These notes report only estimates from a machine-learned model of what the named methods would give, not calculations or measurements. Some random noise has been added.

The segregation energy (dopant energy at the best interface site minus that inside the semiconductor) obtained with estimated r²SCAN for interstitial Ni placed at the Zr-on-Ge(111) interface (remark: an idealized interface) is -1.80 eV.
Density functional theory with estimated HSE06 puts the interstitial trapping energy (energy before capture minus energy after, neutral charge states throughout) for the complex formed when C at an interstitial site joins the dopant-decorated vacancy In3V in elemental silicon at about 3.4 eV.
In the case of the V3Sn (relaxed from COD 1540204)/Si(111) interface with substitutional Te on the Si site (remark: an idealized interface), the dopant segregation energy from estimated r²SCAN is -1.3 eV.
Within the estimated r²SCAN approximation, the solute segregation energy (energy with the dopant at its preferred interface site less that with it in the semiconductor) for one Ta atom in an interstitial position at the buried interface of Cr-covered Si(111) (remark: an idealized interface) takes the value about -3.3 eV.
For the binding energy (positive if they attract) (between neutral defects) for a pair made of Al at an interstitial site and a Ti atom occupying a Hf lattice site (Alᵢ–Ti(Hf)) in o-HfO₂ (Pca2₁, orthorhombic), the estimated HSE06 value is 1.92 eV.
The estimated r²SCAN result for the relaxed interfacial work of separation of Cd(0001) on HfC(001) with an amount of S equivalent to 0.20 ML between them (remark: not checked against measurements) is 0.82 J/m².
